| Formula | Symmetry | Case | Functional | Remark | Result |
|---|---|---|---|---|---|
| tungsten indium silicide (WInSi) | Fdd2 | (110) face | ML-r2SCAN | - | surface energy 1.45 J/m² |
| mercury zinc selenide (HgZnSe2) | Pnma | - | ML-r2SCAN+rVV10 | without LO-TO splitting | highest zone-center phonon frequency 249 cm⁻¹ |
| PbTiO3/PbHfO3 on SrTiO3(001) | - | - | an ML model of a dielectric-dependent hybrid + spin-orbit coupling | this method failed a lab check | electron barrier from the first layer into the second 0.46 eV |
| AlGaN2(100) [wurtzite (11-20)]/ZnTe(110) interface | - | - | ML-r2SCAN+rVV10 with HSE06 band edges | - | valence offset (film less substrate) -1.60 eV |
| HTlNpFe3 | Cmcm | - | ML-HSE06 | - | estimated band gap 0.00 eV |
| NiLa glass (atomic ratio Ni:La = 78:22) | - | - | ML-r2SCAN | a learned potential made the glass; the modulus is about 15% above a fully relaxed glass's | Young's modulus 71 GPa |
| monolayer h-BN on Cd(10-10) | - | - | ML-r2SCAN+rVV10 with HSE06 band edges | this method failed a lab check | electron barrier 2.71 eV |
| CoSi(100) grown on ZrRu(110) | - | - | ML-r2SCAN+rVV10 | this method failed a lab check | work of separation 4.02 J/m² |